Estimates, from a fitted model

Exercise 4. Use the fact that the ML-estimated heat conductivity of CsAg$_2$Cl$_3$ (cesium silver chloride) is 0.32 W/(m K).